At the ML-r²SCAN with HSE06 band edges level, the NbB/c-BN(110) contact (remark: this method failed a lab check) shows a Schottky barrier to the conduction band of 3.10 eV.
At the ML-r²SCAN with HSE06 band edges level, the Re$_2$P/H-terminated diamond(111) contact (remark: this method failed a lab check) shows a Schottky barrier to the conduction band of 4.90 eV.